Machine-learning estimates, not calculations

Compound  Symmetry  Case  Functional  Result
SiC  F-43m  S on Si moving with a neighbouring V_Si in charge state +2, 3C  ML-predicted r2SCAN  migration energy 6.15 eV
wurtzite AlN  -  vacancy-assisted Re on Al sites (with V_Al) in charge state +1  estimated HSE06  energy barrier for diffusion (excluding formation) 3.16 eV